| Crystal | Symmetry | Theory | Electron polaron mass [m_e] |
|---|---|---|---|
| rhombohedral ordered ScTe0.75Se0.25N3 | R3c, rhombohedral | ML-r2SCAN meta-GGA | 1.3 |
| Na2CuGeO4 | P21/c | ML-r2SCAN meta-GGA | 7 |
| Sn6GeO8 | P63mc | ML-r2SCAN meta-GGA | 0.7 |
| monoclinic HfSnCd2P4 | Cc, monoclinic | ML-r2SCAN meta-GGA | 0.34 |
| Sr2YAgF8 | I4/mmm | ML-r2SCAN meta-GGA | 1.6 |
| monoclinic BiAg4Tl2AlTe8 | C2/c, monoclinic | ML-r²SCAN+rVV10 and r²SCAN | 0.31 |
| rhombohedral Mg3InAs3 | R-3, rhombohedral | ML-r²SCAN+rVV10 and r²SCAN | 0.34 |
| orthorhombic ZrIn2BaN4 | I222, orthorhombic | ML-r²SCAN+rVV10 and r²SCAN | 0.4 |
| tetragonal Au2Ca5O8 | I4/mmm, tetragonal | ML-r2SCAN meta-GGA | 0.9 |
| orthorhombic ZnSiAsP | I212121, orthorhombic | ML-r2SCAN meta-GGA | 0.37 |
| trigonal MoInLaO6 | P-31c, trigonal | ML-r2SCAN meta-GGA | 2.1 |
| tetragonal Ga2Ba3O6 | I4/mmm, tetragonal | ML-r2SCAN meta-GGA | 0.6 |
| orthorhombic Ga3Te3Br | Pnma, orthorhombic | ML-r²SCAN+rVV10 and r²SCAN | 0.4 |
| orthorhombic GaCaH5 | Pnma, orthorhombic | ML-r2SCAN meta-GGA | 1.4 |
| ScGaCO | P63mc | ML-r2SCAN meta-GGA | 0.9 |
| monoclinic TaRbB2O6 | Cc, monoclinic | ML-r2SCAN meta-GGA | 2.2 |
| hexagonal CaGeSi3O9 | P-6c2, hexagonal | ML-r2SCAN meta-GGA | 0.8 |
| monoclinic Bi15In7ErI7O32 | Cc, monoclinic | ML-r2SCAN meta-GGA | 1.1 |
| Ca14Mg8Sn2Bi7Sb9 | P-1 | ML-r2SCAN meta-GGA | 0.5 |
| orthorhombic CrB2O6 | Pnma, orthorhombic | ML-r²SCAN+U | 9 |
| orthorhombic Bi4Y2Se3S6 | Immm, orthorhombic | ML-r²SCAN+rVV10 and r²SCAN | 0.35 |
| LiCuMg2Te3 | Cmcm | ML-r²SCAN+rVV10 and r²SCAN | 0.5 |
| ZnAl2TeS3 | P1 | ML-r²SCAN+rVV10 and r²SCAN | 0.39 |
| B3Te3I | Pnma | ML-r²SCAN+rVV10 and r²SCAN | 0.4 |